Estimates, from a fitted model

# ML-estimated IP [eV]; ML-estimated melting temperature [kelvins]; ML-estimated elastic modulus [GPa]; ML-estimated room-temperature thermal conductivity [W m⁻¹ K⁻¹]
CsVN2 is 3.7, 1532, 90, 5.9
rubidium carbodiimide is 3.9, 904, 28, 1.9
SnH14CBr5N3 is 6.3, 455, 15, 1.0
Pb5Li4O12 is 7.9, 1218, 110, 3.8
Zn2O is 5.9, 1158, 67, 8
CaNaSb is 3.9, 1350, 53, 2.2
SeBr2 is 6.7, 384, 15, 1.0
Pd0.05Pb0.95I2 [P-3m1] is 6.3, 686, 18, 0.63
BBr4O4F3 is 8.1, 361, 21, 1.5
Hg0.95Cd0.05Br2 is 7.7, 541, 16, 0.48
BaSiP2 is 4.4, 1687, 71, 4.0
IC4BrN2F2 is 7.1, 460, 12, 1.6
Cd0.9672Bi0.0104Nb0.0312Se0.9912 is 6.3, 1423, 40, 3.4
Tb2NCl3 is 6.6, 1331, 63, 1.6
AlCH5N2Br3 is 6.5, 467, 14, 1.2
In0.75Ga0.25Bi2Te2BrI4 is 6.1, 692, 22, 0.32
Ce2FeS4 is 4.7, 1840, 90, 1.6
CoEuTeF is 4.1, 1412, 71, 2.0
CeS2Tl is 4.4, 1638, 59, 1.2
ZrS1.31Se0.69 is 6.6, 1572, 61, 6.3
Ga3Be3DyAs6 is 5.0, 1476, 120, 4.1
O19Sn10W3 is 6.0, 1074, 43, 2.6
CH6NTiCl3 is 7.0, 453, 18, 1.6
Re4(P2S)3 is 5.5, 1738, 270, 14
NdCs3As2 is 2.0, 1083, 19, 0.63
tellurium diiodide is 5.7, 544, 19, 0.9
CoBaTeF is 3.9, 1346, 63, 1.7
NiKSeF is 4.4, 1087, 51, 2.5
Sr2GeP2 is 3.7, 1441, 78, 1.8
OH6NSnI3 [Pm-3m] is 5.5, 531, 16, 0.76
Mg2CaP2 is 4.6, 1801, 100, 6.7